Estimated by a model fitted to DFT

With ML-r2SCAN+rVV10, we obtain for tetragonal TaAs(001) with a tetragonal Ta2Si(101) overlayer a work of separation W_sep of 4.8 J m⁻².
With ML-r2SCAN+rVV10, we obtain for β-W(100) with an orthorhombic Hf3AlN(021) overlayer a work of separation W_sep of 5.24 J m⁻².
Calculations on SnSe(010) [Cmcm] with a cubic Si(100) overlayer with ML-r2SCAN+rVV10 yield a work of separation W_sep of 1.03 J m⁻².
With ML-r2SCAN+rVV10, we obtain for Cd(0001) on a V-terminated V3Si(001) substrate (remark: this method has passed no lab check, and failed one on pairs that react) a work of separation W_sep of 2.25 J m⁻².
With ML-r2SCAN+rVV10, we obtain for cubic ZrN(100) with a pyrochlore Bi2Ir2O7(100) overlayer a work of separation W_sep of 3.03 J m⁻².
With ML-r2SCAN+rVV10, we obtain for hexagonal Ta4AlC3(0001) with a C15 NdPt2(111) overlayer a work of separation W_sep of 3.88 J m⁻².
With ML-r2SCAN+rVV10, we obtain for rhombohedral RbTbSe2(10-14) with a monoclinic SrAl4O7(001) overlayer a work of separation W_sep of 0.8 J m⁻².
Calculations on P21/m TaSe3(10-2) on I4/mcm V5Si3(101) with ML-r2SCAN+rVV10 yield a work of separation W_sep of 2.15 J m⁻².
With ML-r2SCAN+rVV10, we obtain for fluorite CaF2(110) with a fcc Pt(100) overlayer (remark: this method failed a lab check: work of separation) a work of separation W_sep of 0.56 J m⁻².
Calculations on Pm-3m HoHg(110) on Fm-3m ScB12(111) with ML-r2SCAN+rVV10 yield a work of separation W_sep of 3.48 J m⁻².
Calculations on I4/mcm W5Si3(100) on Fm-3m Th(100) with ML-r2SCAN+rVV10 yield a work of separation W_sep of 3.03 J m⁻².
Calculations on cubic BAs(111)B with a tetragonal LaOF(101) overlayer with ML-r2SCAN+rVV10 yield a work of separation W_sep of 0.56 J m⁻².